ML-r2SCAN meta-GGA predicts that a (0001) slab of trigonal Hf4TiC5 (P31m) has a work function of 3.7 eV. ML-r2SCAN meta-GGA gives orthorhombic In4Pt3Ge (Pmm2) a formation enthalpy of -0.5 eV atom⁻¹. ML-r2SCAN+rVV10 gives a (20-1) slab of monoclinic Y6InSe3S2 (C2/m) a γ_surf of 0.9 J m-2. ML-r2SCAN+rVV10 gives monoclinic Li2Sr3Mg2Al2N6 (P21/c) a formation enthalpy of -1.1 eV atom⁻¹. ML-r2SCAN meta-GGA gives amorphous 28.2In2O3–43.6ZnO–28.2MgO (mol%) (remark: a learned potential made the glass) an ε(0) of 14. ML-HSE06 on a learned potential's paths gives V_Cd migration in hexagonal Cd4OBr6 (P63mc) (ion charge: 2, path: the easiest) a migration energy of 0.7 eV. ML-r2SCAN+rVV10 with HSE06 band edges predicts that D03 LaMg3(111) on α-B6O(0001) (remark: this method failed a lab check) has a Φ_Bn of 0.0 eV. ML-r2SCAN meta-GGA gives orthorhombic Sc2PtIn (Pmm2) a free-carrier plasma frequency of 4.0 eV. ML-r2SCAN meta-GGA gives orthorhombic Ta5Ni12Sb2Ru (Pmm2) a free-carrier plasma frequency of 2.4 eV. ML-r2SCAN with HSE06's shift gives a-Si0.87W0.13O1.576N0.37 (remark: a learned potential made the glass; this method failed a lab check) an estimated band gap energy by the Tauc method of 4.2 eV. ML-r2SCAN meta-GGA gives tetragonal YLaIrGe2 (I-4m2) an estimated energy gap of 0.0 eV. ML-r2SCAN+rVV10 predicts that a (20-1) slab of monoclinic BaBSe3 (P21/c) has an ionization potential of 4.9 eV. ML-r2SCAN meta-GGA predicts that triclinic Mn3Cu3Rh10 (P-1) has a bulk modulus of 207 GPa. ML-r2SCAN with HSE06 band edges predicts that a Hf2Pd contact on diamond(111) (remark: this method failed a lab check) has a Φ_Bn of 4.1 eV. ML-r2SCAN meta-GGA predicts that orthorhombic VCoRu2 (Cmcm) has a free-carrier plasma frequency of 3.8 eV. ML-DD-RSH-CAM predicts that Cl on O's site in LiGaW2O8 (P2/c) (remark: further charges may be stable) has an acceptor ionization energy (0/1-) of 5.0 eV. ML-r2SCAN+rVV10 gives cubic Mg3CdTe4 (P-43m) a hole effective mass of 0.9 m_0. ML-r2SCAN+rVV10 predicts that monoclinic Sm2Ti2O7 (C2/m) has a modulus of rigidity (G) of 35 GPa. ML-r2SCAN meta-GGA gives lead in iridium at 650 K a GB segregation free energy of -1.3 eV. ML-r2SCAN+rVV10 predicts that a (0001) slab of rhombohedral Rb3TlNd4Te8 (R-3m) (from the bulk band edges) (remark: 4f levels left out) has an ionization potential of 2.5 eV. ML-r2SCAN meta-GGA predicts that a-Sc0.58Ga0.42O1.25N0.17 (remark: a learned potential made the glass) has an estimated energy gap including band tails of 3.2 eV. ML-r2SCAN meta-GGA gives TiW4C5 (R-3m) a plasma energy ħω_p (r2SCAN) of 3.7 eV. ML-r2SCAN with HSE06 band edges gives the aluminum self-interstitial in orthorhombic AgAlTe2 (Pmc21) (at the allowed chemical potentials that minimize its formation energy) (remark: further charges may be stable) a formation energy with the Fermi level at midgap of 2.7 eV. ML-r2SCAN+rVV10 with HSE06 band edges predicts that rutile RuO2(100) on rhombohedral MgCN2(01-12) (remark: this method failed a lab check) has a Φ_Bn of 3.7 eV.